Calculated results with some random noise added

Formula  Case  Method  Remark  Result
polar orthorhombic HfO2  W on Hf's site  approximate HSE06  some electrons of W_Hf(-4) may be the host's own; some electrons of W_Hf(-6) may be the host's own; W_Hf(-6) may not be converged; the host may rearrange around W_Hf(-6)  energy of the -4/-6 transition above the valence band top 5.33 eV
hexagonal GaN  single Al atom replacing Ga and the Zn-on-Ga substitution on neighbouring sites  approximate HSE06  -  fixed-charge binding energy for Al_Ga(0) + Zn_Ga(0) → Al_Ga–Zn_Ga(0) -0.28 eV
monoclinic ZrO2  N on O's site next to Ti on Zr's site  approximate HSE06  -  energy of the +4/+3 transition below the conduction band bottom 4.83 eV
theta-Al2O3  Hf occupying one Al site and one Hf atom in place of a host Al atom on neighbouring sites  approximate HSE06  the host may rearrange around Hf_Al–Hf_Al(-2)  reaction energy gain for Hf_Al(-1) + Hf_Al(-1) → Hf_Al–Hf_Al(-2) 0.38 eV